Be(0001) coating on α-cristobalite-structured SiO$_2$(001)
functional: ML-r²SCAN+rVV10 with HSE06 band edges
electron barrier: 3.03 eV

PtSn$_2$ in contact with CdS(0001)
functional: ML-r2SCAN
interface energy: 0.64 J/m²

hexagonal Pd$_2$Si(10$\bar{1}$0)/rhombohedral MgPSe$_3$(0001)
functional: ML-r²SCAN+rVV10
remark: this method failed a lab check
work of separation: 0.63 J/m²

crystalline Hf$_3$TaC$_4$/a-HfO$_2$
functional: ML-r2SCAN
remark: a learned potential made the glass; this method failed a lab check
effective work function: 4.08 eV

single-layer GaS/As(01$\bar{1}$2) interface
functional: ML-r²SCAN+rVV10
unrelaxed work of separation: 0.29 J/m²

Sc$_2$CF$_2$ (No. 164), (0001) surface
functional: ML-r²SCAN+rVV10
ionization energy: 4.75 eV

VInO$_4$ (No. 88), (1 1 4) surface
functional: ML-r2SCAN
surface energy: 0.81 J/m2

Ca$_5$GeP$_2$ (No. 11)
functional: ML-r2SCAN
bulk modulus: 42.3 GPa

amorphous silicon magnesium oxynitride (Si$_{0.8}$Mg$_{0.2}$O$_{0.9}$N$_{0.6}$)
functional: ML-HSE06
remark: a learned potential made the glass
predicted gap with tail states: 4.37 eV

ThAgRbS$_3$ (No. 4)
functional: ML-r²SCAN+rVV10
energy of formation: -1.63 eV/atom

K$_{0.5}$Ag$_{0.5}$NbO$_3$/SrSn$_{0.5}$Ti$_{0.5}$O$_3$ interface grown on KNbO$_3$(001)
functional: an ML model of a dielectric-dependent hybrid + SOC
remark: this method failed a lab check
electron barrier from the first layer into the second: 1.84 eV

amorphous Se$_{0.72}$As$_{0.25}$S$_{0.03}$
functional: ML-r²SCAN+rVV10
remark: a learned potential made the glass
formation energy: 0.02 eV/atom

YBr$_3$ (No. 148)
functional: ML-r²SCAN+rVV10
predicted band gap: 4.28 eV

amorphous In77Mg23 oxide
functional: ML-r²SCAN+rVV10
remark: a learned potential made the glass
density: 6.24 g/cm³

RuLaSr$_2$O$_6$ (No. 14), (0 1 0) surface
functional: ML-r2SCAN
surface energy: 1.06 J/m2

amorphous Si$_{0.43}$B$_{0.26}$Ca$_{0.18}$Al$_{0.13}$O$_{1.63}$
functional: ML-r²SCAN with HSE06's shift
remark: a learned potential made the glass; this method failed a lab check
predicted Tauc gap: 6.96 eV